Surrogate-model predictions

compound & symmetry & system & theory & result \\
\hline
2H-AlN & - & $\mathrm{S_{N}}$–$\mathrm{Y_{Al}}$ center & ML-predicted hybrid DFT (HSE06) & pair binding energy (neutral pair from neutral constituents, energy cost of separating the pair) 0.17 eV \\
InP & F-43m & Al migration by the interstitial mechanism, zinc-blende, charge +1 & surrogate DFT (r2SCAN) & migration barrier 1.13 eV \\
rock-salt MgO & - & $\mathrm{Al_{Mg}}$–$\mathrm{Cu_{i}}$ center & estimated hybrid DFT (HSE06) & pair binding energy (n-type limit, E$_{F}$ = E$_{c}$, energy cost of separating the pair) 0.95 eV \\
4H-SiC & P6$_{3}$mc & $\mathrm{Au_{C}}$–$\mathrm{C_{i}}$ center & estimated hybrid DFT (HSE06) & pair binding energy ($\mathrm{Au_{C}}$[2-] + $\mathrm{C_{i}}$[0] ⇌ ($\mathrm{Au_{C}}$-$\mathrm{C_{i}}$)[2-], energy cost of separating the pair) 1.91 eV \\
anatase TiO$_{2}$ & I4$_{1}$/amd & $\mathrm{Ta_{Ti}}$–$\mathrm{Zn_{Ti}}$ center & ML-predicted hybrid DFT (HSE06) & pair binding energy ($\mathrm{Ta_{Ti}}$[1+] + $\mathrm{Zn_{Ti}}$[1+] ⇌ ($\mathrm{Ta_{Ti}}$-$\mathrm{Zn_{Ti}}$)[2+], energy cost of separating the pair) 0.07 eV \\
bixbyite In$_{2}$O$_{3}$ & Ia$\bar{3}$ & $\mathrm{Cd_{In}}$–$\mathrm{Ge_{In}}$ center & ML-predicted hybrid DFT (HSE06) & pair binding energy ($\mathrm{Cd_{In}}$[0] + $\mathrm{Ge_{In}}$[1+] ⇌ ($\mathrm{Cd_{In}}$-$\mathrm{Ge_{In}}$)[1+], energy cost of separating the pair) 0.29 eV \\
HfO$_{2}$ & Pca2$_{1}$ & $\mathrm{Mo_{Hf}}$–$\mathrm{O_{i}}$ center & surrogate hybrid DFT (HSE06) & pair binding energy ($\mathrm{Mo_{Hf}}$[2+] + $\mathrm{O_{i}}$[2-] ⇌ ($\mathrm{Mo_{Hf}}$-$\mathrm{O_{i}}$)[0], energy cost of separating the pair) 1.13 eV \\
CdTe & F$\bar{4}$3m & diffusion of the $\mathrm{Ti_{Cd}}$-$\mathrm{V_{Cd}}$ complex, zinc-blende, net charge 0 & ML-estimated hybrid DFT (HSE06) & migration barrier 1.42 eV \\